A fitted model's guesses for materials that may not exist:

## Ca$_5$Al$_2$ [#11]
ML-r2SCAN results
lateral contraction ratio ν: 0.24

## Sc4Ni3Te6S4 [Pmmm]
ML-r2SCAN results
lateral contraction ratio ν: 0.29

## Zr$_2$Pt$_2$In [#136]
ML-r2SCAN results
lateral contraction ratio ν: 0.33

## Rb2KNi2F7 [I4/mmm]
ML-r2SCAN+U+rVV10 results
lateral contraction ratio ν: 0.29